Estimated by a model fitted to DFT

Formula  Symmetry  System  Method  Remark  Result
monoclinic HfO2  -  complex of an extra Co atom between lattice sites and Mg substituting for Hf at nearest-neighbour separation  ML-predicted HSE06  shallow levels aren't counted  -1/-2 charge-state transition energy above the VBM 4.62 eV
α-Al2O3  R-3c  Li on the Al sublattice next to the Ni_i defect  estimated HSE06  shallow levels aren't counted  +2/+1 charge-state transition energy above the VBM 0.86 eV
anatase (TiO2)  -  Zn_Ti-Na_i pair  ML-estimated HSE06  shallow levels aren't counted  energy of the +2/+1 transition above the valence band top 0.62 eV
3C-SiC  F-43m  nearest-neighbor pair of N replacing a C atom and a Be_Si substitution  ML-estimated HSE06  shallow levels aren't counted  location of ε(0/-1) above the valence band edge 0.6 eV
hexagonal GaN  -  P at a site normally held by N immediately neighbouring Fe at an interstitial site  ML-HSE06  shallow levels aren't counted  +1/0 thermodynamic level (from VBM) 2.67 eV
monoclinic ZrO2  -  nearest-neighbor pair of W at a Zr site and Mo substituting for Zr  ML-predicted HSE06  shallow levels aren't counted  transition level for +4/+3 relative to the VBM 2.42 eV
c-Si  -  Pt_Si-Cl_i pair  ML-HSE06  shallow levels aren't counted  location of ε(+1/0) above the valence band edge 0.58 eV
HfZrO4  Pc  bromine substituting for oxygen next to tantalum substituting for zirconium, an ordered alloy  estimated HSE06  shallow levels aren't counted  +2/+1 charge-state transition energy above the VBM 4.39 eV
β-Ga2O3  -  Fe on the Ga site next to Si substituting for O  surrogate HSE06  shallow levels aren't counted  +1/0 level, VBM-referenced 2.63 eV
rock-salt MgO  -  vacant Mg site adjacent to the V_Mg defect  ML-HSE06  shallow levels aren't counted  location of ε(-2/-3) above the valence band edge 2.05 eV
2H-MoS2  -  nearest-neighbor pair of Mg replacing a Mo atom and In in place of one Mo atom  surrogate HSE06  shallow levels aren't counted  -2/-3 ionization level above the VBM 1.08 eV
ceria (CeO2)  Fm-3m  P_O substitution paired with a K_i interstitial  ML-HSE06  shallow levels aren't counted  +4/+2 charge-state transition energy above the VBM 1.79 eV